Surrogate-model predictions

[estimated HSE06] monoclinic HfO2, complex of Na replacing a Hf atom and an extra, interstitial H atom: binding energy (attraction positive) for Na_Hf(-3) + H_i(-1) → Na_Hf–H_i(-4) = -0.29 eV